Neural-network predictions for known or invented materials.

[ML-r2SCAN+rVV10] Cu (111) coating on Ga-terminated Ti2GaC (0001) (211 MAX type) (remark: this method failed a lab check): work of separation W_sep = 3.12 J/m²
[ML-r2SCAN+rVV10] orthorhombic Sr3As4 (110) deposited on orthorhombic SrCaSn (001) (remark: this method failed a lab check): work of separation W_sep = 1.05 J/m²
[ML-r2SCAN+rVV10] bilayer GaSiTe3 (remark: this method failed a lab check): ideal work of separation = 0.271 J/m²
[ML-DFT-PBEsol] Ba7Y2Cu2Si7O26 (P-1): bulk modulus K = 79 GPa
[ML-DFT-HSE06] Sc12Co5Sn (Immm): predicted electronic band gap = 0.00 eV
[ML-r2SCAN+rVV10] KGeNbO5 (P-1): predicted electronic band gap = 3.62 eV
[ML-DFT-r2SCAN] LuIrAl4GeSi (R3m): predicted electronic band gap = 0.00 eV
[ML-r2SCAN+rVV10] ordered CsGdZnTe1.5Se1.5 (Cmcm): predicted electronic band gap = 1.69 eV
[ML-DFT-r2SCAN] Y2VO4(AsO4) (I-4m2): average electron effective mass = 1.81 m_0
[ML-DFT-r2SCAN] Sr2Cu2O3 (C2/m): effective mass of holes = 8.5 m_0
[ML-r2SCAN+rVV10] Pd (111) coating on HfO2 (−111) (baddeleyite structure) (remark: this method failed a lab check): work of separation W_sep = 1.32 J/m²
[ML-DFT-HSE06] Cd2VO4Cl (Pbcm), (1 0 0) surface plane, from the bulk band edges: ionization potential (IP) = 8.64 eV